Surrogate-model predictions

1. Pm-3m MgPd (111) grown on Fm-3m Rh2P (100): ML-estimated r²SCAN+rVV10 work of interfacial separation 3.19 J m-2
2. Pm-3m CsBr (110) grown on P2/c ScTaO4 (110): ML-estimated r²SCAN+rVV10 work of interfacial separation 0.42 J m-2
3. F-43m InAs(111)A on Pmc21 InGaN2(010) [wurtzite (10-10)]: ML-estimated r²SCAN+rVV10 work of interfacial separation 1.32 J m-2
4. interface between Pb (111) and MoB (112): ML-estimated r²SCAN+rVV10 (remark: this method has passed no lab check, and failed one on pairs that react) work of separation (WoS) 1.73 J m-2